Estimates, from a fitted model

For each compound: ML-estimated polycrystalline bulk modulus [gigapascals]; ML-estimated T_m [kelvins]; ML-estimated Young's modulus [GPa]
Mn2O, 117, 1634, 159
CaMn2SiGeO7, 108, 1551, 125
Sr2CaS3, 57, 2339, 89
LiFe2, 83, 1099, 97
CuNbSe0.85S0.15O, 118, 1477, 126
NdCdSbO0.94Cl0.06, 70, 1617, 72
Cs6Ca3RhF15, 32.9, 1130, 43.2
molybdenum(II) oxide, 228, 1887, 254
nickel metasilicate, 141, 1771, 200
Mn0.9SbPd0.1, 42.5, 1138, 80
CaLa2Al2S7, 61, 1494, 75
Sm1.9Y0.1Ir2O7, 196, 1951, 196